| formula | space group | system | functional | remark | result |
|---|---|---|---|---|---|
| GaMoO4Cl | P4/nmm, no. 129 | - | ML-DFT-r2SCAN | - | conduction-band effective mass 2.14 m₀ |
| Rb2LiTaSe4 | Fddd | - | ML-DFT-HSE06 | - | electronic contribution to the dielectric constant 3.83 |
| amorphous Al2O3 with a MoSr metal gate | - | - | ML-DFT-r2SCAN | a learned potential made the glass | ideal work of separation with unrelaxed surfaces 2.25 J m-2 |
| CaReO4 | I41/a, no. 88 | - | ML-DFT-r2SCAN | - | κ_L (avg., isotopically pure, 300 K, r2SCAN-BTE) 2.39 W/(m K) |
| CuAu (101)–SrF2 (111) interface | - | - | ML-r2SCAN+rVV10 | this method failed a lab check | interfacial work of separation 0.46 J m-2 |
| NbTe2 on GaN(10-10) | - | - | ML-r2SCAN with HSE06 band edges | this method failed a lab check | electron injection barrier 1.06 eV |
| HfRh in contact with CdSe (0001) | - | - | ML-r2SCAN with HSE06 band edges | this method failed a lab check | electron injection barrier -0.44 eV |
| Bi4W3N9 | P31m | - | ML-DFT-r2SCAN | - | estimated band-gap energy 0.00 eV |
| (011)-oriented La6CdMo2As10P2 surface | Pnma, no. 62 | - | ML-DFT-r2SCAN | - | surface energy γ 0.83 J m-2 |
| amorphous Al0.43N0.41H0.16 (ρ = 2.031 g/cm³) | - | - | ML-DFT-r2SCAN | a learned potential made the glass | static relative permittivity 7.11 |
| Sr2MnNi2P5O18 | C2/c, no. 15 | - | ML-r2SCAN+U | - | m_h 9.4 m₀ |
| SrGa7Au24 | C2/m, no. 12 | - | ML-DFT-r2SCAN | - | plasma frequency ω_p 4.67 eV |
| Pb (111)–ReO3 (110) interface | - | - | ML-r2SCAN+rVV10 | this method failed a lab check | interfacial work of separation 0.60 J m-2 |
| ZrIn on amorphous HfSiO4 | - | - | ML-DFT-r2SCAN | a learned potential made the glass | ideal work of separation with unrelaxed surfaces 0.85 J m-2 |
| Mo3Pt2Sn4 | Fmmm, no. 69 | - | ML-DFT-r2SCAN | - | ΔE_f -0.09 eV per atom |
| monoclinic As2Se3 (010) covered by B2 HoMg (110) | - | - | ML-r2SCAN+rVV10 with HSE06 band edges | this method failed a lab check; 4f levels left out | electron injection barrier 1.15 eV |
| ordered CrTe0.5S3.5 | P1, no. 1 | - | ML-r2SCAN+rVV10 | - | G 13.8 GPa |
| MgZr2Pt9 | P4/mmm | (102) surface | ML-DFT-r2SCAN | - | WF 4.67 eV |
| Fe9NiSn6 | C2/c, no. 15 | - | ML-DFT-r2SCAN | - | estimated band-gap energy 0.00 eV |
| P6/mmm La10Si8O3(10-10) on P21/c Ba2Bi2O5(10-1) | - | - | ML-r2SCAN+rVV10 with HSE06 band edges | this method failed a lab check | electron injection barrier 0.04 eV |
| amorphous Al0.54B0.26Ge0.13Ti0.07O1.6 | - | - | ML-r2SCAN with HSE06's shift | a learned potential made the glass; this method failed a lab check | estimated Tauc-plot optical bandgap 4.52 eV |
| BaSi6ON8 | Imm2, no. 44 | chlorine-on-oxygen substitution (ClO), at the chemical potential limit most favorable to the defect | ML-r2SCAN with HSE06 band edges | further charges may be stable | formation energy with the Fermi level at midgap 2.94 eV |
| Sc5CS4 | I4/mmm, no. 139 | - | ML-DFT-r2SCAN | - | ΔE_f -1.89 eV per atom |
| I4/mmm In(110) on I41md NbP(103) | - | - | ML-r2SCAN+rVV10 | this method failed a lab check | interfacial work of separation 1.50 J m-2 |